Task: estimate the ML-DFT (r2SCAN) result for cubic ordered In0.875Ga0.125As [F-43m].
Answer: elastic constant (C12) 48 GPa

Task: estimate the ML-DFT (r2SCAN) result for triclinic barium diselenite (BaSe2O5) [P-1].
Answer: elastic constant (C12) 19 GPa

Q: What does ML-r2SCAN+U give for CTiV(BiO4)3 [Cc]?
A: The elastic constant (C12) is 48 GPa.

Q: What does ML-DFT (r2SCAN) give for hexagonal Ce1 Li8 Pr7 Si8 [P-6m2]?
A: The elastic constant (C12) is 28 GPa.